Machine-learning estimates, not calculations

formula	method	remark	work of separation [J/m²]
Sn(101)/β-Co(110) stack	ML-r2SCAN+rVV10	-	3.07
Pd$_{3}$S(001)/CoAl(110) stack	ML-r2SCAN+rVV10	-	2.74
P63/mmc Cr2AlC(10-10) on Im-3 IrAs3(110)	ML-r2SCAN+rVV10	this method failed a lab check: work of separation	2.03
AgCuS(010)/AlGaAs$_{2}$(001) [zincblende (100)] stack	ML-r2SCAN+rVV10	-	1.07